{"formula": "Hf4GaP(101) surface", "sg": "P4/mcc", "xc": "ML-r2SCAN", "workfunction [eV]": 3.56}
{"formula": "Sr2YBiSe5(150) surface", "sg": "C2", "xc": "ML-r2SCAN", "γ_surf [J m⁻²]": 0.51}
{"formula": "a-SiO2-La2O3 (molar ratio 73.4:26.6)", "xc": "ML-r2SCAN", "remark": "a learned potential made the glass", "estimated bandgap with tail states [eV]": 4.57}
{"formula": "YTi3Tl3Ga15Ru12", "sg": "P6_3mc", "xc": "ML-r2SCAN", "E_form [eV per atom]": -0.39}
{"formula": "a-Ge0.55Li0.28Al0.17O1.09N0.27", "xc": "ML-r2SCAN+rVV10", "remark": "a learned potential made the glass", "ΔEf [eV per atom]": -1.83}
{"formula": "GeC4N2H4Cl2(010) surface", "sg": "Cmmm", "case": "from the bulk band edges", "xc": "ML-r2SCAN+rVV10", "ionization potential [eV]": 6.13}
{"formula": "Y5AgZn4", "sg": "P4/mmm", "xc": "ML-r2SCAN", "estimated band gap Eg [eV]": 0.00}
{"formula": "Pd", "case": "rhodium dissolved at low concentration", "xc": "ML-r2SCAN", "enthalpy of solution from the pure element [eV]": 0.22}